* Hg7O3 (P4/mmm): ML-r2SCAN predicted E_gap 0.00 eV
* NaLaTiWO6 (P21), La and Na on each other's sites, charge: 0: ML-r2SCAN+U site-exchange energy for two neighboring atoms 0.53 eV
* Ti22Ta2O49 (Pmm2), Cl on O's site: ML-r2SCAN with HSE06 band edges (remark: further charges may be stable) E(+1/0) - E_VBM 3.20 eV
* germanium monoxide (Pca21), P replacing Ge (PGe), growth conditions giving the lowest defect formation energy: ML-r2SCAN+rVV10 with HSE06 band edges (remark: further charges may be stable) defect formation energy E^f for a mid-gap Fermi level 1.89 eV
* Rb2N2F (R-3m): ML-r2SCAN ħω_p (r²SCAN) 1.44 eV
* Mg2InIrTeO8 (C2): ML-r2SCAN εs 11.6
* CsLi2GeF8 (P2/m): ML-HSE06 predicted E_gap 4.09 eV
* Na2Bi2PSe7 (C2/m), neutral Bi-site vacancy (VBi), Bi-rich: ML-r2SCAN defect formation enthalpy ΔHf 2.17 eV
* film of Pt3Ga on ZnTe(001): ML-r2SCAN with HSE06 band edges (remark: this method failed a lab check) n-type Schottky barrier 1.33 eV
* AlP0.375As0.625/Al0.8125In0.1875As, strained to AlAs0.9375P0.0625 (001): ML-HSE06+SOC (remark: this method failed a lab check) band offset CBM(second layer) − CBM(first layer) 0.22 eV
* RuRh2 (Pnma): ML-r2SCAN unscreened plasma frequency 6.52 eV
* Na2Y2O(BO3)2 (P2/c): ML-r2SCAN incompressibility 100 GPa
* titanium dioxide (I41/amd), interstitial Li atom (Li_i): an ML model of the study of a defect (r2SCAN, against HSE06's band edges) (remark: further charges may be stable) defect formation energy for a midgap Fermi level, minimized over the allowed atomic chemical potentials -1.63 eV
* monolayer GaS/PtTe: ML-r2SCAN+rVV10 with HSE06 band edges (remark: this method failed a lab check) n-type Schottky barrier 1.18 eV
* LaNbS4 (P-1): ML-r2SCAN+rVV10 formation energy from the elements -1.63 eV per atom
* film of GeGa2 on F-terminated diamond(110): ML-r2SCAN with HSE06 band edges (remark: this method failed a lab check) n-type Schottky barrier 0.89 eV